Surrogate-model predictions

estimated r2SCAN+rVV10 predicts that BiF₃(100) (Pnma) on top of CdS(112̄0) (P6₃mc) has a work of separation of 0.49 J/m².

estimated r2SCAN+rVV10 predicts that TiC(100) (Fm3̄m) on top of MoSi₂(001) (I4/mmm) has a work of separation of 4.37 J/m².